Values estimated by a neural network for materials that may not exist (not simulated directly).

ML-r²SCAN+rVV10 gives H₂₀C₁₅N₄O₅ [P2₁2₁2] a cohesion energy of 4.7 eV per atom.